# Approximate values from a learned model for possibly hypothetical materials (not calculations)

Q: What does ML-DFT-r2SCAN give for titanium indium boride (TiInB) (P6̄m2, no. 187)?
A: The resistivity at 300 K is 16.4 μΩ cm.

Task: estimate the ML-DFT-r2SCAN result for intermetallic Tc₆ZnGaSn₂ (R3, no. 146).
Answer: estimated band gap 0.00 eV

Q: What does ML-DFT-r2SCAN give for the (512̄) surface plane of lithium tantalum rhenium oxide (Li₁₈Ta₁₇ReO₃₆) (Cm, no. 8)?
A: The surface energy is 1.55 J/m2.

Q: What does ML-DFT-r2SCAN give for Tl2MgSnTe4 (P4/nbm)?
A: The electronic permittivity by r2SCAN is 10.5.

Q: What does ML-DFT-r2SCAN give for intermetallic Ti₆WCo₅ (Immm, no. 71)?
A: The formation energy is -0.31 eV/atom.

Task: estimate the ML-optB86b-vdW result for Mo₃HTeF₂₃ (I4mm, no. 107).
Answer: estimated band gap 3.20 eV

Q: What does ML-DFT-r2SCAN give for Y₂LuTc₂Ge₅Rh₃ (P6₃/mmc, no. 194)?
A: The plasma frequency is 2.82 eV.

Task: estimate the ML-r²SCAN+rVV10 result for a neutral vacancy on the S sublattice in TlAlAs₂S₅ (P1, no. 1) (sulfur-rich environment).
Answer: formation energy 1.25 eV

Task: estimate the ML-DFT-r2SCAN result for titanium beryllium boride (Ti₅Be₂B₈) (Cmmm, no. 65).
Answer: plasma frequency 3.65 eV

Task: estimate the ML-DFT-r2SCAN result for ZrMn₂Al₂SiIr (Cmmm, no. 65).
Answer: shear modulus 89 GPa

Task: estimate the ML-DFT-r2SCAN result for GdCuOSe (P4/nmm, no. 129).
Answer: static dielectric constant 19.6

Task: estimate the ML-GW (G0W0 from r²SCAN) result for In₂Ag₂Ge₃TeSe₆ (C2, no. 5).
Answer: estimated band gap 1.14 eV

Task: estimate the ML-DFT-r2SCAN result for sodium cadmium tin oxide (Na₂Cd₃SnO₆) (C2/m, no. 12).
Answer: hole mass 2.47 m_e

Q: What does ML-DFT-r2SCAN give for Na₂IrO₃ (sodium iridate) (Fddd, no. 70)?
A: The shear modulus is 60 GPa.

Q: What does ML-DFT-r2SCAN give for SrTl₂Sb₂O₇(0001) (R32, no. 155) (from the bulk band edges)?
A: The ionization potential is 5.34 eV.

Q: What does ML-DFT-r2SCAN give for the nickel–iron anti-site defect pair in iron nickel nitride (Fe₃Ni₂N) (P4₁32, no. 213) (charge: 0)?
A: The energy to exchange two nearby atoms is 0.27 eV.